formula  space group  theory  intrinsic resistivity at 300 K [μΩ·cm]
ZrAu<sub>2</sub>Al<sub>2</sub>  Pbcm, no. 57  ML-PBEsol  35.4
Ti<sub>2</sub>SnPt<sub>3</sub>Rh<sub>2</sub>Au  P4/mbm, no. 127  ML-r2SCAN  34.8